Compound & Symmetry & Functional & Predicted direct band gap with SOC [eV] \\
\hline
C5Rb4N2O5Pb & P21/c & ML-r2SCAN+rVV10 & 3.72 \\
tetragonal MgAl₂GeAs₄ & I4̄2m, no. 121 & ML-GW (G₀W₀@r2SCAN) & 2.02 \\